Please note that all values here are machine-learned estimates of the indicated method's results, not actual calculations or measurements. Some random noise has been added.

In the estimated r2SCAN description of substitutional B on the Si site located at the Si(001)/amorphous In0.8Nb0.2O1.7 boundary (remark: an idealized interface; a learned potential made the glass), the bulk-to-interface transfer energy (dopant energy at the best interface site minus that in the semiconductor) is -0.6 eV.
Going by estimated r2SCAN, the segregation energy (negative when the best interface site is more stable than a site inside the semiconductor) for one Ta atom in an interstitial position sitting between the Y3Si5 (AlB2 type with ordered vacancies) film and the SiGe(110) surface (remark: an idealized interface) should be -2.2 eV.
As for substitutional Zn located at the Si(001)/amorphous La2O3 boundary (remark: an idealized interface; a learned potential made the glass), the segregation energy with estimated r2SCAN comes out at about -0.6 eV.
For the best-site segregation energy (interface minus semiconductor interior) for a single Ag interstitial located at the Si(111)/CoSi2 boundary (remark: an idealized interface), the estimated r2SCAN value is -0.6 eV.
Next is interstitial F at the boundary between Si(111) and a film of HfN (rock salt) (remark: an idealized interface), where estimated r2SCAN puts the interface segregation energy (referenced to the dopant inside the semiconductor, negative if the best interface site attracts it) at -2.65 eV.
The bulk-to-interface segregation energy for interstitial Cu placed at the amorphous Ti0.6Zn0.4O1.6-on-SiGe(001) interface (remark: an idealized interface; a learned potential made the glass), according to estimated r2SCAN, is -1.0 eV.
